Machine-learning estimates, not calculations

ML-estimated r2SCAN+rVV10 predicts that P-6m2 WN(0001) on Pnma CuSbS2(001) (remark: this method failed a lab check: work of separation) has a work of separation of 2.87 J/m².
ML-estimated r2SCAN+rVV10 gives Fd-3m YRh2(110) on Fm-3m LiI(110) (remark: this method failed a lab check: work of separation) a work of separation of 0.96 J/m².
ML-estimated r2SCAN+rVV10 gives Pn-3m SiC2N4(111) on R-3m B6O(0001) a work of separation of 1.75 J/m².
ML-estimated r2SCAN+rVV10 predicts that a film of Nb3B4(001) on Pt3Si(110) has a work of separation of 4.46 J/m².
ML-estimated r2SCAN+rVV10 predicts that P63/mmc MnBi(10-10) on I4/mmm Ba2SnO4(001) (remark: this method failed a lab check: work of separation) has a work of separation of 0.44 J/m².
ML-estimated r2SCAN+rVV10 predicts that a film of triclinic HfZrO4(001) [baddeleyite (001)] on Ba4Sb2O(001) has a work of separation of 1.04 J/m².
ML-estimated r2SCAN+rVV10 predicts that R-3m RbSmSe2(0001) on P-3m1 MgBr2(0001) has a work of separation of 0.21 J/m².
ML-estimated r2SCAN+rVV10 gives a film of ZnIn2Te4(100) on AlP(100) a work of separation of 1.44 J/m².
ML-estimated r2SCAN+rVV10 predicts that Pnnm PtGe2(010) on Pm-3m ScPd3(110) has a work of separation of 3.19 J/m².
ML-estimated r2SCAN+rVV10 predicts that a film of Al(111) on CaMg2N2(10-11) (remark: this method failed a lab check: work of separation) has a work of separation of 0.98 J/m².
ML-estimated r2SCAN+rVV10 predicts that a film of RuAl(110) on DyH2(110) has a work of separation of 2.39 J/m².
ML-estimated r2SCAN+rVV10 gives a film of NaCl(100) on Y2S3(10-1) a work of separation of 0.4 J/m².
ML-estimated r2SCAN+rVV10 gives a film of Pd7Se4(100) on NiSi3P4(100) (remark: this method failed a lab check: work of separation) a work of separation of 2.25 J/m².
ML-estimated r2SCAN+rVV10 predicts that a film of Hf3Ge2(100) on Au(110) has a work of separation of 3.69 J/m².
ML-estimated r2SCAN+rVV10 predicts that a film of Ti3Al(0001) on CaMg2As2(0001) (remark: this method failed a lab check: work of separation) has a work of separation of 1.5 J/m².
ML-estimated r2SCAN+rVV10 predicts that Sc(0001) on OsB2(110) (ruthenium diboride structure) (remark: this method has passed no lab check, and failed one on pairs that react) has a work of separation of 4.73 J/m².